{"formula": "C₁₈H₆F₆Cr₂O₄", "sg": "P2₁/c", "case": "missing Cr atom", "xc": "ML-r²SCAN+rVV10 with HSE06 band edges", "remark": "further charges may be stable", "ε(0/−) − E_v [eV]": 2.6}
{"formula": "BaSr₃CaO₅", "sg": "I4/m", "case": "La incorporated on the Ca sublattice", "xc": "ML-r²SCAN with HSE06 band edges", "remark": "further charges may be stable", "ε(0/−) − E_v [eV]": 4.6}